Ba3 Mo2 O9 (R-3m, #166) | ML-HSE06 hybrid DFT | reflectance below the gap: 0.116
Ga4 O12 Sm3 Y1 (Pm-3m, #221) | ML-r2SCAN meta-GGA | reflectance below the gap: 0.124
Cs2WO2Cl4 (Imm2) | ML-r²SCAN+U and HSE06 | reflectance below the gap: 0.0628
C3 S6 Sc2 (R3m, #160) | ML-r2SCAN meta-GGA | reflectance below the gap: 0.171
Sr(NO3)F (P-62m) | ML-HSE06 hybrid DFT | reflectance below the gap: 0.0458
Ba1 Mg1 S2 (Pmn21, #31) | ML-HSE06 hybrid DFT | reflectance below the gap: 0.124
KSbO3 (R-3) | ML-r2SCAN meta-GGA | reflectance below the gap: 0.072
FrMgPO4·6H2O (F-43m, #216) | ML-HSE06 hybrid DFT | reflectance below the gap: 0.0410
Cu3 K2 O12 P3 Rb1 (P1, #1) | ML-r²SCAN and HSE06 | reflectance below the gap: 0.0571
La2CrWO6 (I4/mmm) | ML-r²SCAN+U and HSE06 | reflectance below the gap: 0.161
gallium germanium telluride (P63mc, #186) | ML-r2SCAN meta-GGA | reflectance below the gap: 0.275
Ca1 F6 Na1 V1 (P42nm, #102) | ML-HSE06 hybrid DFT | reflectance below the gap: 0.0322
Ag1 S1 Se2 Sr1 Y1 (Cmcm, #63) | ML-HSE06 hybrid DFT | reflectance below the gap: 0.181
Ba2 O6 Sb1 Ta1 (P21/c, #14) | ML-r2SCAN meta-GGA | reflectance below the gap: 0.149
F4 Lu1 Rb1 (Pbcm, #57) | ML-HSE06 hybrid DFT | reflectance below the gap: 0.0336
niobium(V) oxide (Pmmn, #59) | ML-HSE06 hybrid DFT | reflectance below the gap: 0.130
Ag1 Mn1 O8 P2 (C2/m, #12) | ML-r²SCAN+U and HSE06 | reflectance below the gap: 0.128
Ga1 Ir1 Lu2 O6 (C2/m, #12) | ML-HSE06 hybrid DFT | reflectance below the gap: 0.135
FrAuCl4 (C2/c) | ML-HSE06 hybrid DFT | reflectance below the gap: 0.077
BaBe7Si7N6O8 (Imm2) | ML-r2SCAN meta-GGA | reflectance below the gap: 0.116
Al1 Li1 Si1 (F-43m, #216) | ML-r2SCAN meta-GGA | reflectance below the gap: 0.329
F7 Mn1 Tl1 Zr1 (Cmcm, #63) | ML-HSE06 hybrid DFT | reflectance below the gap: 0.0526
In1 K1 Li2 S2 Se2 (C2, #5) | ML-HSE06 hybrid DFT | reflectance below the gap: 0.128
Ca6PtO8 (Fm-3m) | ML-r2SCAN meta-GGA | reflectance below the gap: 0.100